ML-DFT-HSE06 gives the (010) surface of Na2InF5 (Cmcm) (from the bulk band edges) an E_vac − E_VBM of 9.6 eV.
ML-DFT-r2SCAN gives Ag2Ti2O7 (I41/acd) an E_f of -1.7 eV per atom.
ML-r2SCAN+rVV10 with HSE06 band edges gives the Ir(111)–ZrO2-terminated BaZrO₃(001) (cubic perovskite structure) interface an n-type barrier height of 2.3 eV.
ML-DFT-r2SCAN predicts that Ag₃GeO₅Sc (C2/m) has an E_f of -1.6 eV per atom.
ML-DFT-r2SCAN gives Cl₃Gd₂N (P1̄) a compression modulus of 43 GPa.
ML-DFT-r2SCAN predicts that gadolinium arsenate (P2₁/c) (remark: without LO-TO splitting) has a highest optical phonon frequency at Γ of 905 cm⁻¹.
ML-DFT-r2SCAN gives C₆Cs₄MgS₂ (P1) a static dielectric constant of 9.
ML-HSE06 with spin-orbit coupling predicts that MgAl2SiP4 (Cm) has a predicted VBM–CBM gap of 2.0 eV.
ML-DFT-r2SCAN predicts that Ir6Pt24TlPb (P4/mmm) has an E_f of 0.0 eV per atom.
ML-HSE06+SOC predicts that AlN/In₀.₁₈₇₅Al₀.₅₆₂₅Ga₀.₂₅N, pseudomorphic on AlN(0001) (remark: this method failed a lab check) has a conduction band offset ΔEc (positive if lower in the first layer) of -1.4 eV.
ML-HSE06+SOC gives GaSb₀.₈₁₂₅P₀.₁₈₇₅/In₀.₇₅Al₀.₂₅As₀.₅₆₂₅P₀.₄₃₇₅, pseudomorphic on InP(110) (remark: this method failed a lab check) a valence band offset ΔEv (positive if lower in the second layer) of 0.9 eV.
ML-DFT-r2SCAN gives a Mn₂Pd₅Re(041) slab (Pbam) a workfunction of 4.8 eV.
ML-r2SCANh gives strontium molybdate (I4₁/a) a predicted VBM–CBM gap of 5.1 eV.
ML-DFT-r2SCAN predicts that an isolated Ca solute atom in tin (I4₁/amd) has an enthalpy of solution from the pure element of -1.1 eV.
ML-r2SCAN+rVV10 with HSE06 band edges predicts that the Zn(0001)–Ca-terminated CaSnO₃(010) (orthorhombic perovskite structure) interface has an n-type barrier height of 0.6 eV.
ML-DFT-r2SCAN gives CaY2S2F4 (I4/mmm) a me* of 0.5 m_e.
ML-DFT-r2SCAN predicts that GeCN₃H₆I₃ (P2₁/c) (remark: without LO-TO splitting) has a highest optical phonon frequency at Γ of 3536 cm⁻¹.
ML-r2SCAN+rVV10 predicts that Cu₂Sc₄Te₈W (P4̄2m) has an E_f of -0.8 eV per atom.
ML-r2SCAN+rVV10 gives MnIr(110)/ferroelectric orthorhombic ZrO₂(110), fit 3 (remark: this method failed a lab check) an interfacial work of separation of 2.1 J m⁻².
ML-r2SCAN+U predicts that CeCsMnO₃ (Cmcm) has a shear elastic modulus of 20 GPa.
ML-r2SCAN+rVV10 gives monolayer BiOI on ZrTe2 an unrelaxed work of separation W_sep of 0.2 J m⁻².
ML-DFT-r2SCAN gives CoH₆KRb₂ (Fm3̄m) a me* of 0.9 m_e.
ML-DFT-r2SCAN predicts that non-crystalline W–Co–Al–Si (54 at.% W, 16 at.% Co, 8 at.% Al and 22 at.% Si) (remark: a learned potential made the glass) has a formation energy per atom of 0.1 eV per atom.
ML-DFT-r2SCAN predicts that CaMg7 (I-42m) has an average linear thermal expansivity at room temperature of 20 10⁻⁶/K.